1. Zr6FeAl2 on a silicon(111) substrate, with interfacial Te: ML-r2SCAN interface energy -0.11 J/m²
2. PdSn on a 6H-SiC(0001) substrate: ML-r2SCAN interface energy 1.67 J/m²